ML estimates (not calculations).

We ran ML-r2SCAN meta-GGA on Na2CdSrS4 (P-1) and found that its predicted energy gap is 1.94 eV. When CaIn3Ge4 (P3) is calculated with ML-r2SCAN meta-GGA, the enthalpy of formation is -0.17 eV/atom. We ran ML-r²SCAN+D3 on amorphous germanium-arsenic-sulfur (37 at.% Ge, 23 at.% As and 40 at.% S) (remark: a learned potential made the glass) and found that its formation energy E_f is -0.09 eV/atom. When a-Al16.1Y10Si8.4B3.8O61.7 is calculated with ML-r²SCAN+rVV10 (remark: a learned potential made the glass), the modulus of elasticity in tension is 103 GPa.